Neural-network predictions for materials that may not exist (not calculations):

According to ML-r²SCAN+rVV10, MgHg2BeTe4 (I-42m) (at 300 K) has a phonon frequency at which cumulative κ_lat reaches 50% of the total of 23.7 cm⁻¹.

At the ML-r2SCAN level, InSiSe3 (P-31m) (at 300 K) shows a phonon frequency at which cumulative κ_lat reaches 50% of the total of 33.9 cm⁻¹.

At the ML-r2SCAN level, C₂₀H₂₅NO₅ (P1) (at T = 300 K) shows a phonon frequency at which cumulative κ_lat reaches 50% of the total of 43.8 cm⁻¹.

According to ML-r²SCAN+rVV10, ordered Cs₀.₂₅Rb₀.₇₅ErSiSe₄ (P2₁2₁2₁) (at T = 300 K) has a phonon frequency at which cumulative κ_lat reaches 50% of the total of 23.5 cm⁻¹.

According to ML-r2SCAN, O₄SnTi (Cmmm) (at T = 300 K) has a phonon frequency at which cumulative κ_lat reaches 50% of the total of 101 cm⁻¹.

At the ML-r²SCAN+U level, CoO₆PSb (P-31c) (at T = 300 K) shows a phonon frequency at which cumulative κ_lat reaches 50% of the total of 82.2 cm⁻¹.

According to ML-r2SCAN, BeNa₃O₈Si₂Y (P2₁2₁2) (at T = 300 K) has a phonon frequency at which cumulative κ_lat reaches 50% of the total of 58.0 cm⁻¹.

According to ML-r2SCAN, Rb2BaO2 (I4/mmm) (at 300 K) has a phonon frequency at which cumulative κ_lat reaches 50% of the total of 52.6 cm⁻¹.

At the ML-r2SCAN level, AgPtS₂Sb (Cmc2₁) (at T = 300 K) shows a phonon frequency at which cumulative κ_lat reaches 50% of the total of 41.7 cm⁻¹.

At the ML-r2SCAN level, MgNiPdO4 (Imma) (at 300 K) shows a phonon frequency at which cumulative κ_lat reaches 50% of the total of 71.1 cm⁻¹.

According to ML-r²SCAN+U, Y8OsSi7O28 (Cm) (at 300 K) has a phonon frequency at which cumulative κ_lat reaches 50% of the total of 57.1 cm⁻¹.

According to ML-r2SCAN, MgSbPO6 (P-31c) (at 300 K) has a phonon frequency at which cumulative κ_lat reaches 50% of the total of 94 cm⁻¹.